Within ML-r2SCAN meta-GGA, Sr10Sn3Pt6C5 (P-42m, no. 111) is found to have a smallest intraband plasma frequency of 0.67 eV.
Hf3Zn (Pmma, no. 51) was studied in ML-r2SCAN meta-GGA, where its smallest intraband plasma frequency equals 2.18 eV.
Ga2Ir3O (P-3m1, no. 164) was studied in ML-r2SCAN meta-GGA, where its smallest intraband plasma frequency equals 3.37 eV.
Mg2Mo2Ga (Immm, no. 71) was studied in ML-r2SCAN meta-GGA, where its smallest intraband plasma frequency equals 2.47 eV.
Al3CaNi2 (Cmmm, no. 65) was studied in ML-r2SCAN meta-GGA, where its smallest intraband plasma frequency equals 3.81 eV.
SnTe3 (Cmcm, no. 63) was studied in ML-r2SCAN+rVV10, where its smallest intraband plasma frequency equals 3.02 eV.
Within ML-r2SCAN meta-GGA, BaGaZn (Cmcm) is found to have a smallest intraband plasma frequency of 2.44 eV.
Y4Cu2In5 (P2/m, no. 10) was studied in ML-r2SCAN meta-GGA, where its smallest intraband plasma frequency equals 2.95 eV.